Surrogate-model predictions

formula & symmetry & case & functional & result \\
\hline
4H-SiC & P63mc & N on C's site next to interstitial K & ML-predicted HSE06 & binding energy associated with N_C(+1) + K_i(+1) → N_C–K_i(+2) -0.48 eV \\
sinoite (Si2N2O) & - & complex of the N vacancy and a vacancy on the N site & ML-estimated HSE06 & pair binding energy (v_N(0) + v_N(+1) → v_N–v_N(+1)) 0.82 eV \\
beta-Ga2O3 & C2/m & F interstitial and the Te_O substitutional defect side by side & estimated HSE06 & charge-neutral pair binding energy 1.23 eV \\
baddeleyite (ZrO2) & - & As_Zr-In_Zr complex & estimated HSE06 & complex binding energy for total charge +2 0.29 eV \\
diamond cubic Si & - & beryllium interstitial paired with the vanadium interstitial & estimated HSE06 & binding energy (positive if they attract) (Be_i(+1) + vanadium_i(+1) → Be_i–vanadium_i(+2)) 0.76 eV \\
hexagonal La2O3 & P-3m1 & nearest-neighbour pair of C at a site normally held by O and a single In atom replacing La & surrogate HSE06 & binding energy of the complex formed via C_O(+2) + In_La(0) → C_O–In_La(+2) 1.36 eV \\
2H-MoS2 & - & P on S's site next to Y on Mo's site & surrogate HSE06 & binding energy at E_F = mid-gap -0.54 eV \\
zinc-blende GaP & - & substitutional I on the P site next to one O atom in place of a host P atom & ML-estimated HSE06 & binding energy (Fermi level at the valence band's top) -0.4 eV \\
α-quartz GeO2 & P3121 & vacancy of Ge next to interstitial vanadium (V, which isn't a vacancy) & estimated HSE06 & binding energy (positive if they attract) (v_Ge(-4) + vanadium_i(+1) → v_Ge–vanadium_i(-3)) 5.12 eV \\
θ-Al2O3 & - & 1NN complex of Y on the Al sublattice with interstitial H & ML-HSE06 & charge-conserving binding energy for Y_Al(0) + H_i(-1) → Y_Al–H_i(-1) 0.42 eV \\
rutile SnO2 & - & nearest-neighbor pair of a vacancy on the Sn site and Ba substituting for Sn & estimated HSE06 & binding energy for all-neutral constituents 3.38 eV \\
fluorite CaF2 & - & Sr_Ca-F_i complex & ML-estimated HSE06 & binding energy (attraction positive) for Sr_Ca(0) + F_i(-1) → Sr_Ca–F_i(-1) 0.27 eV \\
zinc-blende BAs & - & Mo on B's site next to Sr on B's site & ML-estimated HSE06 & neutral-state association energy 0.96 eV \\
hexagonal GaN & - & F atom occupying a N site next to Hf substituting for Ga & surrogate HSE06 & complex binding energy for total charge +1 0.52 eV \\
In0.5Ga0.5As, with In and Ga in alternate (001) planes (the real alloy is mostly random) & - & Ca on Ga's site next to interstitial Cl & surrogate HSE06 & binding energy for E_F pinned at the valence band's top 0.69 eV \\
diamond-cubic Ge & Fd-3m & S_Ge-Cl_i pair & ML-estimated HSE06 & binding energy (Fermi level at the conduction band's bottom) 1.64 eV \\
β-Si3N4 & - & C_Si-C_Si complex & ML-HSE06 & binding energy (attraction positive) for C_Si(0) + C_Si(+1) → C_Si–C_Si(+1) 1.36 eV \\
anatase TiO2 & - & Sn_Ti-V_O pair & estimated HSE06 & neutral complex dissociation energy 0.06 eV \\
zinc-blende ZnTe & - & Lu_Zn-Si_Zn pair & ML-estimated HSE06 & binding energy of the complex formed via Lu_Zn(+1) + Si_Zn(0) → Lu_Zn–Si_Zn(+1) 0.38 eV \\
hafnon (HfSiO4) & - & substitutional Be on the Si sublattice paired with a La_Hf substitution & surrogate HSE06 & binding energy for Be_Si(+1) + La_Hf(-1) → Be_Si–La_Hf(0) 1.29 eV \\
wurtzite aluminium nitride & - & Al-site Li paired with interstitial vanadium & ML-estimated HSE & pairing energy for Li$_{\mathrm{Al}}$ (q = -1) + vanadium$_{\mathrm{i}}$ (q = +2) → (Li$_{\mathrm{Al}}$–vanadium$_{\mathrm{i}}$) (q = +1) (positive = bound) 3.69 eV \\
hexagonal BN & - & Al on the B site paired with a Cl atom occupying a N site & ML-HSE06 & pair binding energy at total charge +1 1.92 eV \\
cubic Y2O3 & - & complex of an arsenic atom occupying an yttrium site and a N_O substitution & estimated HSE06 & energy released by the reaction As_Y(+2) + N_O(+2) → As_Y–N_O(+4) 0.68 eV \\
SiGe, ordered as zinc blende (the real alloy is random) & - & Mg_Ge-P_Ge pair & estimated HSE06 & charge-neutral pair binding energy 1.42 eV \\